Within ML-r²SCAN, Cu2Bi10Ir4O29 (space group #123) is found to have an estimated fundamental gap including spin–orbit effects of 0.00 eV.
Ba2Bi (space group #139) was studied in ML-HSE, where its estimated fundamental gap including spin–orbit effects equals 0.00 eV.
Ba3CaO4 (space group #221) was studied in ML-GW (G0W0 from r2SCAN), where its estimated fundamental gap including spin–orbit effects equals 3.84 eV.
Na3K9SiTe3F10 (space group #155) was studied in ML-HSE, where its estimated fundamental gap including spin–orbit effects equals 3.27 eV.
TiBiTe (space group #156) was studied in ML-HSE, where its estimated fundamental gap including spin–orbit effects equals 0.00 eV.
Rh14CoSc (space group #38) was studied in ML-r²SCAN, where its estimated fundamental gap including spin–orbit effects equals 0.00 eV.
Ti3TeO8 (space group #36) was studied in ML-r2SCAN+U, where its estimated fundamental gap including spin–orbit effects equals 2.69 eV.
Cd11Hg3Te14 (space group #5) was studied in ML-HSE06+D3, where its estimated fundamental gap including spin–orbit effects equals 0.95 eV.
Within ML-HSE, C10H14S8O2 (space group P-1) is found to have an estimated fundamental gap including spin–orbit effects of 2.74 eV.
Within ML-HSE, CrN2 (space group #194) is found to have an estimated fundamental gap including spin–orbit effects of 1.15 eV.
BiYCr2O6 (space group #146) was studied in ML-HSE, where its estimated fundamental gap including spin–orbit effects equals 3.29 eV.
AlYO5 (space group #15) was studied in ML-HSE, where its estimated fundamental gap including spin–orbit effects equals 5.05 eV.
Within ML-HSE, Cd2SeCl2 (space group #14) is found to have an estimated fundamental gap including spin–orbit effects of 2.90 eV.
Sn2Nb2O7 (space group P1) was studied in ML-r2SCAN+rVV10, where its estimated fundamental gap including spin–orbit effects equals 1.63 eV.
Within ML-HSE, CsKRbBi (space group #164) is found to have an estimated fundamental gap including spin–orbit effects of 0.12 eV.
BaSrCd2Sn2O8 (space group #2) was studied in ML-HSE, where its estimated fundamental gap including spin–orbit effects equals 2.75 eV.